Machine-learning estimates, not calculations

film of Bi2Ru2O7(111) [Fd-3m] on CaZn2P2(0001) [P-3m1]
functional: ML-estimated r2SCAN+rVV10
remark: this method failed a lab check: work of separation
work of separation: 1.38 J/m²

film of AlAs(100) [F-43m] on Sr3Ti2O7(001) [I4/mmm]
functional: ML-estimated r2SCAN+rVV10
work of separation: 1.66 J/m²

film of SrZrO3(100) [Pm-3m] on CdS(100) [F-43m]
functional: ML-estimated r2SCAN+rVV10
work of separation: 1.18 J/m²

film of TaN(100) [Fm-3m] on LaSn3(110) [Pm-3m]
functional: ML-estimated r2SCAN+rVV10
work of separation: 1.23 J/m²

film of NbPd3(001) [I4/mmm] on Ba3In2O6(001) [I4/mmm]
functional: ML-estimated r2SCAN+rVV10
remark: this method failed a lab check: work of separation
work of separation: 2.14 J/m²

film of Ti3SiC2(0001) [P63/mmc] on SrMg2Bi2(0001) [P-3m1]
functional: ML-estimated r2SCAN+rVV10
remark: this method failed a lab check: work of separation
work of separation: 2.18 J/m²

film of Mo3Te4(01-12) [R-3] on PdCu3(110) [Pm-3m]
functional: ML-estimated r2SCAN+rVV10
work of separation: 1.47 J/m²

film of Ru7B3(0001) [P63mc] on FeNi(100) [P4/mmm]
functional: ML-estimated r2SCAN+rVV10
work of separation: 5.02 J/m²

film of Ti3Se4(10-10) [P63/m] on CaBr2(010) [Pnnm]
functional: ML-estimated r2SCAN+rVV10
remark: this method failed a lab check: work of separation
work of separation: 0.5 J/m²

Pm-3m CuAu3(111) on P4/nmm LaCuOS(001)
functional: ML-estimated r2SCAN+rVV10
remark: this method failed a lab check: work of separation
work of separation: 1.5 J/m²

film of RbAu(110) [Pm-3m] on CsPbCl3(100) [Pm-3m]
functional: ML-estimated r2SCAN+rVV10
work of separation: 0.59 J/m²

film of Cu(110) [Fm-3m] on CuInS2(110) [I-42d]
functional: ML-estimated r2SCAN+rVV10
remark: this method failed a lab check: work of separation
work of separation: 1.53 J/m²

film of Mo3Ga(111) [Pm-3n] on Ag(110) [Fm-3m]
functional: ML-estimated r2SCAN+rVV10
work of separation: 2.95 J/m²

film of Ru(10-11) [P63/mmc] on SrGeTeO6(0001) [P312]
functional: ML-estimated r2SCAN+rVV10
remark: this method failed a lab check: work of separation
work of separation: 0.54 J/m²

I4/mcm TiSb2(112) on I4/mcm Pt3Ge(101)
functional: ML-estimated r2SCAN+rVV10
work of separation: 2.47 J/m²

film of NiCl2(0001) [R-3m] on Ba2BiSbO6(11-20) [R-3]
functional: ML-estimated r2SCAN+rVV10
work of separation: 0.32 J/m²

film of La10Si8O3(10-10) [P6/mmm] on Na3Sb(10-10) [P63/mmc]
functional: ML-estimated r2SCAN+rVV10
remark: this method failed a lab check: work of separation
work of separation: 0.88 J/m²

film of PtSe2(0001) [P-3m1] on Rb2PbCl6(111) [Fm-3m]
functional: ML-estimated r2SCAN+rVV10
remark: this method failed a lab check: work of separation
work of separation: 0.31 J/m²

P4/nmm InBi(102) on P4/mmm FePt(101)
functional: ML-estimated r2SCAN+rVV10
work of separation: 1.69 J/m²

film of Ni3P(100) [I-4] on V2AlC(10-10) [P63/mmc]
functional: ML-estimated r2SCAN+rVV10
work of separation: 2.58 J/m²

film of PtO2(100) [Pnnm] on NaI(100) [Fm-3m]
functional: ML-estimated r2SCAN+rVV10
work of separation: 0.91 J/m²

film of Ni3Si(110) [Pm-3m] on Zr5Si3(10-10) [P63/mcm]
functional: ML-estimated r2SCAN+rVV10
work of separation: 4.64 J/m²

film of 4H SiC(10-10) on ZnCl2(110) [Pna21]
functional: ML-estimated r2SCAN+rVV10
work of separation: 1.24 J/m²

film of NiMnSb(110) [F-43m] on MoP(0001) [P-6m2]
functional: ML-estimated r2SCAN+rVV10
work of separation: 3.6 J/m²

film of Na(111) [Im-3m] on AlInN2(100) [Pmc21] [wurtzite (11-20)]
functional: ML-estimated r2SCAN+rVV10
remark: this method failed a lab check: work of separation
work of separation: 1.19 J/m²

Fm-3m LaTe(100) on P-31c Ti3O(0001)
functional: ML-estimated r2SCAN+rVV10
work of separation: 1.83 J/m²

film of LaAlO3(10-14) [R-3c] on Rb2ZnCl4(010) [Pnma]
functional: ML-estimated r2SCAN+rVV10
work of separation: 0.78 J/m²

R-3m LaCuO2(01-12) on P-4m2 AlInAs2(001) [zincblende (100)]
functional: ML-estimated r2SCAN+rVV10
work of separation: 0.9 J/m²

film of PrPt2(100) [Fd-3m] on Pd4Se(100) [P-421c]
functional: ML-estimated r2SCAN+rVV10
work of separation: 3.75 J/m²

Pnma NiSi(001) on F-43m CdSe(110)
functional: ML-estimated r2SCAN+rVV10
remark: this method failed a lab check: work of separation
work of separation: 1.01 J/m²

Fd-3m MgCu2(100) on Fm-3m RbBr(100)
functional: ML-estimated r2SCAN+rVV10
remark: this method failed a lab check: work of separation
work of separation: 0.58 J/m²

film of MgO(100) [Fm-3m] on NbRuSb(100) [F-43m]
functional: ML-estimated r2SCAN+rVV10
work of separation: 0.95 J/m²